Estimates for ideal, clean interfaces

When barium stannate (100) (Pm-3m) on top of LaAsTe(001) (Pnma) is calculated with estimated r²SCAN+rVV10, the ideal work of separation is 1.82 J m⁻².